amorphous Zn82In14Si4 oxide by ML-r2SCAN+rVV10 (remark: a learned potential made the glass) → Young's modulus 92 GPa
amorphous SiC₀.₂₈₂ (ρ = 2.632 g/cm³) by ML-r2SCAN+rVV10 (remark: a learned potential made the glass) → Young's modulus 165 GPa
amorphous Te-As-Si (31 at.% As and 21 at.% Si, balance Te) by ML-r2SCAN+rVV10 (remark: a learned potential made the glass) → Young's modulus 19.6 GPa
amorphous In67Zn33 oxide by ML-r2SCAN+rVV10 (remark: a learned potential made the glass) → Young's modulus 105 GPa
amorphous Hf36Zr35Al19Ta10 oxide by ML-r2SCAN+rVV10 (remark: a learned potential made the glass) → Young's modulus 140 GPa
amorphous Te34Si31Fe30In5 oxide by ML-r2SCAN+rVV10 (remark: a learned potential made the glass) → Young's modulus 57 GPa
amorphous Ca-Y-Sc (29 at.% Y and 13 at.% Sc, balance Ca) by ML-DFT-r2SCAN (remark: a learned potential made the glass; the modulus is about 15% above a fully relaxed glass's) → Young's modulus 22.0 GPa
amorphous indium zinc tantalum lead oxide (In₀.₅₁Zn₀.₃₅Ta₀.₁Pb₀.₀₄O₁.₄₀₅) by ML-r2SCAN+rVV10 (remark: a learned potential made the glass) → Young's modulus 98 GPa
LaPbSiOx glass (La:Pb:Si = 50:41:9) by ML-r2SCAN+rVV10 (remark: a learned potential made the glass) → Young's modulus 48.4 GPa
amorphous C:H (13 at.% H, ρ = 2.292 g/cm³) by ML-r2SCAN+rVV10 (remark: a learned potential made the glass) → Young's modulus 287 GPa
amorphous phosphorus tin oxide (P₀.₇₃Sn₀.₂₇O₂.₃₆₅) by ML-r2SCAN+rVV10 (remark: a learned potential made the glass) → Young's modulus 61 GPa
amorphous Si89Li7Cr4 oxide by ML-r2SCAN+rVV10 (remark: a learned potential made the glass) → Young's modulus 68 GPa
amorphous Bi64Ge36 oxide by ML-r2SCAN+rVV10 (remark: a learned potential made the glass) → Young's modulus 50.1 GPa
amorphous Ge-Ti-O (cation ratio Ge:Ti = 66:34) by ML-r2SCAN+rVV10 (remark: a learned potential made the glass) → Young's modulus 58 GPa
amorphous silicon zirconium titanium niobium oxide (Si₀.₆₂Zr₀.₂Ti₀.₁₃Nb₀.₀₅O₂.₀₂₅) by ML-r2SCAN+rVV10 (remark: a learned potential made the glass) → Young's modulus 70 GPa
amorphous silicon aluminum lanthanum oxide (Si₀.₇₂Al₀.₁₆La₀.₁₂O₁.₈₆) by ML-r2SCAN+rVV10 (remark: a learned potential made the glass) → Young's modulus 70 GPa
amorphous tin gallium zinc oxide (Sn₀.₆₃Ga₀.₂₁Zn₀.₁₆O₁.₇₃₅) by ML-r2SCAN+rVV10 (remark: a learned potential made the glass) → Young's modulus 125 GPa
amorphous Ge35Ag18Te32Se15 by ML-r2SCAN+rVV10 (remark: a learned potential made the glass) → Young's modulus 34.1 GPa
amorphous SiAlBON (26 at.% Si, 9.2 at.% Al, 3.1 at.% B, 44.5 at.% O and 17.3 at.% N) by ML-r2SCAN+rVV10 (remark: a learned potential made the glass) → Young's modulus 119 GPa
amorphous Si₀.₂₀₈C₀.₆₁₁N₀.₁₈₁:H (28 at.% H, ρ = 2.404 g/cm³) by ML-r2SCAN+rVV10 (remark: a learned potential made the glass) → Young's modulus 192 GPa
amorphous tantalum niobium strontium lutetium oxide (Ta₀.₇Nb₀.₁₉Sr₀.₀₇Lu₀.₀₄O₂.₃₅₅) by ML-r2SCAN+rVV10 (remark: a learned potential made the glass) → Young's modulus 83 GPa
amorphous W-Si-H (31 at.% Si and 19 at.% H, balance W, ρ = 2.574 g/cm³) by ML-r2SCAN+rVV10 (remark: a learned potential made the glass) → Young's modulus 238 GPa
amorphous tin gallium germanium oxide (Sn₀.₅₈Ga₀.₂₈Ge₀.₁₄O₁.₈₆) by ML-r2SCAN+rVV10 (remark: a learned potential made the glass) → Young's modulus 121 GPa
amorphous B-Hf-O (cation ratio B:Hf = 88:12) by ML-r2SCAN+rVV10 (remark: a learned potential made the glass) → Young's modulus 42.7 GPa
amorphous Sn65As23Zn12 oxide by ML-r2SCAN+rVV10 (remark: a learned potential made the glass) → Young's modulus 106 GPa
amorphous Co61Al19Zr20 by ML-DFT-r2SCAN (remark: a learned potential made the glass; the modulus is about 15% above a fully relaxed glass's) → Young's modulus 131 GPa
amorphous zinc tungsten germanium gallium oxide (Zn₀.₄₃W₀.₃₆Ge₀.₁₂Ga₀.₀₉O₁.₈₈₅) by ML-r2SCAN+rVV10 (remark: a learned potential made the glass) → Young's modulus 54 GPa
amorphous Sb22Pb25Te53 by ML-r2SCAN+rVV10 (remark: a learned potential made the glass) → Young's modulus 22.1 GPa
amorphous Zr71P15Ge14 by ML-DFT-r2SCAN (remark: a learned potential made the glass; the modulus is about 15% above a fully relaxed glass's) → Young's modulus 116 GPa
amorphous Fe-Co-Nb (13 at.% Co and 7 at.% Nb, balance Fe) by ML-DFT-r2SCAN (remark: a learned potential made the glass; the modulus is about 15% above a fully relaxed glass's) → Young's modulus 150 GPa
amorphous zirconium niobium titanium oxide (Zr₀.₄₆Nb₀.₃₉Ti₀.₁₅O₂.₁₉₅) by ML-r2SCAN+rVV10 (remark: a learned potential made the glass) → Young's modulus 109 GPa
amorphous Mo39Zn58Co2Si1 by ML-DFT-r2SCAN (remark: a learned potential made the glass; the modulus is about 15% above a fully relaxed glass's) → Young's modulus 121 GPa